Predictions of a model fitted to DFT for possibly hypothetical materials.

Formula & Symmetry & System & Method & Remark & Result \\
\hline
Lu3Th3Ni4Ge6 & P-1 & (010) surface & an ML model of the study of adsorption in HSE06 (starting from r2SCAN's structures) & - & adsorption energy of O by HSE06 -2.44 eV \\
film of R-3m CdCN2(01-12) on R-3m Bi2Se3(0001), fit 2 & - & - & ML-r2SCAN+rVV10 with HSE06 band edges & - & valence offset (film less substrate) 0.33 eV \\
CaLa3S6 & R3c & - & ML-r²SCAN & - & formation energy -2.28 eV per atom \\
P4_2/mnm GeO2(110) with a Pnnm CuSe2(010) overlayer & - & - & ML-r2SCAN+rVV10 with HSE06 band edges & this method failed a lab check & electron barrier 0.31 eV \\
Si(001)/VZn3 interface & - & - & ML-r²SCAN & - & interface energy 0.99 J/m² \\
CrF4Na & I4mm, No. 107 & - & ML-r2SCAN+U and HSE06 & - & electronic permittivity 2.11 \\
ordered Sr0.2Ca0.8S & C2/m, No. 12 & - & ML-r²SCAN & - & hole mass 0.91 m_e \\
GdAu2Ge2 & I4/mmm & - & ML-PBEsol & - & resistivity at 300 K 29.5 μΩ cm \\
film of F-43m InP(110) on F-43m ZnS(110) & - & - & ML-r2SCAN+rVV10 with HSE06 band edges & - & valence offset (film less substrate) 0.96 eV \\
amorphous Si0.39Ca0.33Zr0.16B0.12O1.017N0.395 & - & - & ML-r²SCAN & a learned potential made the glass & static dielectric constant 11.1 \\
I4/mmm Mn3Ga(100) grown on Fm-3m Cu(100), fit 2 & - & - & ML-r2SCAN+rVV10 & this method failed a lab check & work of separation 3.21 J/m² \\
Al4SiO8 & C2/m & Bi on O's site, in the growth that favours it most & ML-r2SCAN with HSE06 band edges & further charges may be stable & formation energy with Fermi level in mid gap 4.70 eV \\
MgO3Sb & Pnma, No. 62 & migration of the oxygen vacancy, path: the easiest & ML-r2SCAN+U on a learned potential's paths & - & migration barrier 0.78 eV \\
La4N2SSb2 & Pmm2, No. 25 & - & ML-r²SCAN & - & resistivity at 300 K 84 μΩ cm \\
ordered ZnSnAs1.5P0.5 & C2, No. 5 & Ga_Sn & ML-HSE06 & further charges may be stable & transition level above valence band (0/-1) 0.01 eV \\
Na2LiCaCl5 & Cmc21 & - & ML-r2SCAN+rVV10 & - & formation energy -2.33 eV per atom \\
GaVO4 & I-4 & - & ML-HSEsol & - & formation energy -2.24 eV per atom \\
orthorhombic Ca$_{2}$PdO$_{4}$ & Pbam, no. 55 & Pr replacing Pd & ML-r2SCAN with HSE06 band edges & further charges may be stable; 4f levels left out & transition level above valence band (+1/0) 0.27 eV \\
K2Pd3S4 & I4_1/amd, No. 141 & - & ML-r2SCAN+rVV10 & - & mean electron effective mass 0.98 electron masses \\
Re2P on 6H-SiC(000-1) & - & - & ML-r²SCAN & - & interface energy 1.94 J/m² \\
Cu2SrO3 & C2/m & at 300 K & ML-r2SCAN+U & - & isotopically pure lattice thermal conductivity 6.7 W/(m K) \\
BCu7Ti12W20 & P-3, No. 147 & - & ML-r²SCAN & - & formation energy -0.07 eV per atom \\
BeC2V4 & Cmcm, No. 63 & migration of the beryllium vacancy, path: the easiest & ML-r2SCAN on a learned potential's paths & - & migration barrier 1.95 eV \\
Ca(111) on TaB(111) (CrB structure) & - & - & ML-r2SCAN+rVV10 & this method failed a lab check & work of separation 2.30 J/m² \\
amorphous Pb45Hf28As27 (at.%) & - & - & ML-r2SCAN+rVV10 & a learned potential made the glass & density 9.84 g/cm³ \\
ML Sb2Te3 in contact with Zn(0001) & - & - & ML-r2SCAN+rVV10 with HSE06 band edges & this method failed a lab check & electron barrier -0.18 eV \\
amorphous Si0.88La0.12O0.529N0.941 & - & - & ML-r²SCAN & a learned potential made the glass & static dielectric constant 9.7 \\
crystalline TaAlC2/a-Al2O3 gate stack, interfacial oxygen 4.5 nm⁻² & - & - & ML-r²SCAN & a learned potential made the glass & unrelaxed work of separation 2.51 J/m² \\
Au2Cu5Hg2 & Cmmm, No. 65 & (010) surface plane & ML-r²SCAN & - & work function 4.35 eV \\
SeTe2Zn3 & Cc, No. 9 & Al_Zn & ML-HSE06 & further charges may be stable & transition level above valence band (+1/0) 2.22 eV \\
AlP0.1875As0.8125/Al0.25Ga0.75As0.25P0.75 interface, pseudomorphic on In0.0625Al0.9375P(001) & - & - & ML-HSE06 with spin–orbit coupling & this method failed a lab check & electron barrier from the first layer into the second 0.37 eV \\
two-layer AsI3 & - & - & ML-r2SCAN+rVV10 & this method failed a lab check & work of separation 0.209 J/m² \\